Estimates from a network trained on simulations for known or invented materials (not first-principles results):

Compound  Functional  Remark  Electron barrier [eV]
BeO/single-layer WSe₂ insulator-semiconductor interface  ML-r2SCAN with hybrid band edges  a learned potential made the glass; this method failed a lab check  3.28
Al₀.₉Nd₀.₁O₁.₀₉N₀.₂₇/single-layer MoTe₂ insulator-semiconductor interface  ML-r2SCAN with hybrid band edges  a learned potential made the glass; this method failed a lab check; 4f levels left out  1.67
amorphous Sc0.6Ta0.4O1.9 on InGaAs2  ML-r2SCAN with hybrid band edges  a learned potential made the glass; this method failed a lab check  2.53
Ti₀.₉Zr₀.₁O₁.₂₂N₀.₅₂/GaN insulator-semiconductor interface  ML-r2SCAN with hybrid band edges  a learned potential made the glass; this method failed a lab check  0.10
LuN₀.₂₇O₁.₀₉/GaN insulator-semiconductor interface  ML-r2SCAN with hybrid band edges  a learned potential made the glass; this method failed a lab check  0.99
Ta₀.₆Y₀.₄O₂.₁/Si insulator-semiconductor interface  ML-r2SCAN with hybrid band edges  a learned potential made the glass; this method failed a lab check  1.02
Hf₂Nb₂O₉/Si₃Ge insulator-semiconductor interface  ML-r2SCAN with hybrid band edges  a learned potential made the glass; this method failed a lab check  0.70
Ge₀.₈Al₀.₂O₁.₆₃N₀.₁₈/4H-SiC insulator-semiconductor interface  ML-r2SCAN with hybrid band edges  a learned potential made the glass; this method failed a lab check  -0.06
Hf₀.₉Lu₀.₁O₁.₉₅/single-layer MoS₂ insulator-semiconductor interface  ML-r2SCAN with hybrid band edges  a learned potential made the glass; this method failed a lab check  2.46
Ga₀.₆Al₀.₄O₁.₅/single-layer WSe₂ insulator-semiconductor interface  ML-r2SCAN with hybrid band edges  a learned potential made the glass; this method failed a lab check  -0.07
AlDyO₃/SiGe insulator-semiconductor interface  ML-r2SCAN with hybrid band edges  a learned potential made the glass; this method failed a lab check; 4f levels left out  2.23
Si₀.₆Ho₀.₄O₁.₈/GaN insulator-semiconductor interface  ML-r2SCAN with hybrid band edges  a learned potential made the glass; this method failed a lab check; 4f levels left out  3.05
amorphous In2O3 on InAs  ML-r2SCAN with hybrid band edges  a learned potential made the glass; this method failed a lab check  0.03
Ta₀.₉La₀.₁O₂.₄/SiGe insulator-semiconductor interface  ML-r2SCAN with hybrid band edges  a learned potential made the glass; this method failed a lab check  1.08
Zr₀.₄Ti₀.₆O₂/Ge₇Sn insulator-semiconductor interface  ML-r2SCAN with hybrid band edges  a learned potential made the glass; this method failed a lab check  1.75
Zr₀.₇Tb₀.₃O₁.₈₅/4H-SiC insulator-semiconductor interface  ML-r2SCAN with hybrid band edges  a learned potential made the glass; this method failed a lab check; 4f levels left out  0.27
Ti₀.₆Hf₀.₄O₁.₄₅N₀.₃₆/Ge insulator-semiconductor interface  ML-r2SCAN with hybrid band edges  a learned potential made the glass; this method failed a lab check  1.14
La₀.₇B₀.₃O₁.₅/GaP insulator-semiconductor interface  ML-r2SCAN with hybrid band edges  a learned potential made the glass; this method failed a lab check  1.73
amorphous La0.6Ta0.4O1.9 on monolayer WSe2  ML-r2SCAN with hybrid band edges  a learned potential made the glass; this method failed a lab check  2.34
amorphous La2Si2O7 on 4H-SiC  ML-r2SCAN with hybrid band edges  a learned potential made the glass; this method failed a lab check  1.80
amorphous In0.6Nb0.4O1.9 on GaN  ML-r2SCAN with hybrid band edges  a learned potential made the glass; this method failed a lab check  -0.08
La₀.₆Si₀.₄O₁.₄₆N₀.₁₆/Ge insulator-semiconductor interface  ML-r2SCAN with hybrid band edges  a learned potential made the glass; this method failed a lab check  3.04
Ga₀.₆Ca₀.₄O₁.₁₁N₀.₁₂/4H-SiC insulator-semiconductor interface  ML-r2SCAN with hybrid band edges  a learned potential made the glass; this method failed a lab check  -0.74
Hf₀.₇N₀.₃O₂.₁₅/GaN insulator-semiconductor interface  ML-r2SCAN with hybrid band edges  a learned potential made the glass; this method failed a lab check  1.60